Machine-learning estimates for known or invented materials (not calculations)

ML-DFT-r2SCAN run on Mg2O6TmV(100) surface (#62), from the bulk band edges (remark: 4f levels left out) finished: valence band maximum below the vacuum level = 7.13 eV
ML-r2SCAN+rVV10 run on GaHgMgSb7Sr3(203) surface (#4), from the bulk band edges finished: valence band maximum below the vacuum level = 4.28 eV
ML-DFT-r2SCAN run on RaInSbO (P63mc), (11-20) surface, from the bulk band edges finished: valence band maximum below the vacuum level = 3.83 eV
ML-DFT-HSE06 run on In8As7NS32 (P-4), (110) surface, from the bulk band edges finished: valence band maximum below the vacuum level = 6.82 eV
ML-DFT-r2SCAN run on CaNaSb(31-1) surface (#12), from the bulk band edges finished: valence band maximum below the vacuum level = 3.75 eV
ML-DFT-r2SCAN run on Ba4Hf3O10(001) surface (#139), from the bulk band edges finished: valence band maximum below the vacuum level = 4.00 eV
ML-DFT-r2SCAN run on magnesium molybdate(010) surface (#13), from the bulk band edges finished: valence band maximum below the vacuum level = 7.12 eV
ML-DFT-HSE06 run on ordered Hg0.5Zn0.5S(110) surface (#26), from the bulk band edges finished: valence band maximum below the vacuum level = 6.30 eV
ML-DFT-HSE06 run on Cr2O12Os3(10-17) surface (#148), from the bulk band edges finished: valence band maximum below the vacuum level = 7.16 eV
ML-DFT-r2SCAN run on Al2Cu2O5S2Sr3(105) surface (#139), from the bulk band edges finished: valence band maximum below the vacuum level = 3.58 eV
ML-DFT-HSE06 run on Na2S4SbSc(011) surface (#13), from the bulk band edges finished: valence band maximum below the vacuum level = 4.60 eV
ML-DFT-HSE06 run on S3SbTl(101) surface (#62), from the bulk band edges finished: valence band maximum below the vacuum level = 5.48 eV